Surrogate-model predictions

According to ML-estimated r2SCAN+rVV10, trigonal SiTe2(10-10)/tetragonal Mo2N(101) has a work of separation of 3.25 J/m².
At the ML-estimated r2SCAN+rVV10 level, tetragonal MgF2(101)/tetragonal Sr2ZnN2(001) shows a work of separation of 0.47 J/m².
According to ML-estimated r2SCAN+rVV10, Hf(0001) on a ZrO2(100) (polar orthorhombic hafnia structure) substrate (remark: this method failed a lab check: a work of adhesion's change between two substrates) has a work of separation of 2.71 J/m².
According to ML-estimated r2SCAN+rVV10, P-6m2 NbN(10-11) on R-3m MgCN2(01-12) (remark: this method failed a lab check: work of separation) has a work of separation of 1.48 J/m².
According to ML-estimated r2SCAN+rVV10, R-3m Bi(0001) on F-43m ZnSe(110) (remark: this method failed a lab check: work of separation) has a work of separation of 0.35 J/m².
According to ML-estimated r2SCAN+rVV10, cubic Ra(110)/tetragonal MoSi2(101) has a work of separation of 1.82 J/m².
According to ML-estimated r2SCAN+rVV10, tetragonal MoO2(101)/cubic TbMg(110) has a work of separation of 3.62 J/m².
According to ML-estimated r2SCAN+rVV10, cubic Al(110)/hexagonal MoN(11-20) has a work of separation of 3.3 J/m².
At the ML-estimated r2SCAN+rVV10 level, R3m Sb2TeSe2(0001) on R-3c NdAlO3(0001) shows a work of separation of 0.33 J/m².
According to ML-estimated r2SCAN+rVV10, tetragonal Sn(100)/orthorhombic ScGe2(010) has a work of separation of 1.67 J/m².
At the ML-estimated r2SCAN+rVV10 level, tetragonal Hf3Si2(100)/orthorhombic Ni2Si(100) shows a work of separation of 5.05 J/m².
At the ML-estimated r2SCAN+rVV10 level, P6222 NbGe2(0001) on C2/c Pd5B2(100) shows a work of separation of 3.19 J/m².